Machine-learning estimates, not calculations

| compound | symmetry | case | theory | result |
|---|---|---|---|---|
| monoclinic ZrO2 | - | Zn_Zr–V_Zr complex in the -4 charge state | ML-predicted r2SCAN | migration barrier 2.59 eV |
| wurtzite AlN | - | Mo_Al bound to a nearest-neighbour Al vacancy with charge 0 | estimated HSE06 | migration barrier 3.26 eV |
| Al2O3 | C2/m | Sn on interstitial sites carrying total charge +2, θ-phase | ML-predicted r2SCAN | migration barrier 1.17 eV |
| cuprite Cu2O | - | +1 state of the I interstitial | ML-predicted HSE06 | migration barrier 0.46 eV |
| 4H-SiC | - | Lu(C) diffusing via V(C) carrying total charge +1 | ML-estimated r2SCAN | migration barrier 5.96 eV |
| GaP | - | 0 state of diffusing Te interstitials, zinc-blende | estimated HSE06 | activation energy for migration 1.04 eV |